# Machine-learning estimates for materials that may not exist

1. cubic Na₂Se (110)/monoclinic As₂Te₃ (100) interface: ML-r²SCAN+rVV10 interface dipole -0.3 eV
2. hexagonal SrCuAs (0001)/tetragonal SnO₂ (101) interface: ML-r²SCAN+rVV10 interface dipole -3.6 eV